Machine-learning estimates, not calculations

formula	theory	remark	interface separation energy [J/m²]
cubic Nb3Ge(100)/rhombohedral Sb2Te3(0001) junction	surrogate r²SCAN+rVV10	this method failed a lab check: work of separation	2.26
cubic ZrRu(100)/orthorhombic GeF2(011) junction	surrogate r²SCAN+rVV10	this method failed a lab check: work of separation	3.01
trigonal Nd2O2Se(01-11)/rhombohedral Sr2NI(10-11) junction	surrogate r²SCAN+rVV10	-	0.72
hexagonal NbSi2(10-10)/trigonal CaIr2P2(10-10) junction	surrogate r²SCAN+rVV10	this method failed a lab check: work of separation	2.61